# Output of a DFT surrogate (not simulated directly)

Calculations on the (201) surface of Be16NbAg4Sb3O28 (space group Pmc21) (from the bulk band edges) with ML-r2SCAN meta-GGA yield an ionization energy of 5.9 eV. Calculations on Ta$_2$Ti$_2$Cu$_6$SnO$_{16}$ (space group P2$_1$/c, monoclinic) with ML-HSE06 hybrid DFT yield a predicted band-gap energy of 1.9 eV. Calculations on titanium nitride on a zinc sulfide (001) substrate with ML-r2SCAN meta-GGA yield an interfacial energy σ of 1.2 J/m². With ML-r2SCAN meta-GGA, we obtain for crystalline MoVN$_2$/a-HfO$_2$ (remark: a learned potential made the glass; this method failed a lab check) a metal gate effective work function of 4.0 eV.